| crystal | space group | method | static dielectric constant |
|---|---|---|---|
| Sr3Sm7Cr8O26 | R3 | ML-r²SCAN+U, with HSE06's ε∞ | 22.7 |
| cesium titanium oxide Cs2Ti2O7 | P-1, No. 2 | ML-r²SCAN+U, with HSE06's ε∞ | 8.1 |
| BiMnSe2Cl | C2/m | ML-r²SCAN+rVV10 and PBEsol+U | 33.3 |
| calcium hafnium oxide CaHf7O15 | P-1, No. 2 | ML-r²SCAN and HSE06 | 18.4 |
| AuSc7B24O48 | C2, No. 5 | ML-r²SCAN | 6.7 |
| CsNa3(NO3)4 | R32, No. 155 | ML-r²SCAN | 5.01 |
| silver zinc gallium sulfide AgZnGaS3 | Cm, No. 8 | ML-r²SCAN0 | 8.3 |
| zirconium zinc copper oxide Zr5Zn2Cu3O15 | P2_1, No. 4 | ML-r²SCAN+U, with HSE06's ε∞ | 19.8 |
| cerium tin oxide CeSnO4 | I4_1/amd, No. 141 | ML-HSE06 | 22.5 |
| barium calcium sulfide BaCaS2 | Pmmn, No. 59 | ML-r²SCAN and HSE06 | 12.6 |
| Na2MnTeO6 | R3 | ML-r²SCAN+U and HSE06 | 8.8 |
| Li2CaSnMnTe4 | C222, No. 21 | ML-r²SCANh | 18.4 |
| calcium mercury selenide Ca3Hg2Se5 | Fmmm, No. 69 | ML-r²SCAN | 21.6 |
| SnCl2 | Pnma | ML-r²SCAN and r²SCAN+rVV10 | 44.8 |
| MgTa6O16 | Pm | ML-r²SCAN | 52.7 |
| zirconium gold oxide ZrAuO4 | I4_1/a, No. 88 | ML-PBE0 | 26.1 |
| Cd2BiScO6 | P21/c | ML-r²SCAN | 26.4 |
| CaTa2Si4O14 | Pmc21 | ML-r²SCAN | 9.8 |
| β-Mn2GeO4 | - | ML-r²SCAN+U, with HSE06's ε∞ | 11.5 |
| CdAg8Hg3Ge4Se8S8 | P-1, No. 2 | ML-r²SCAN and r²SCAN+rVV10 | 13.9 |
| Li3Ca2SbO6 | Fddd, No. 70 | ML-PBE0 | 18.1 |
| calcium lead telluride CaPb3Te4 | R-3m, No. 166 | ML-r²SCAN | 77 |
| Ca2Ge3Ir6S9 | P1, No. 1 | ML-r²SCAN and r²SCAN+rVV10 | 24.4 |
| thallium chloride TlCl3 | P-1, No. 2 | ML-r²SCAN+U+rVV10 and HSE06 | 9.0 |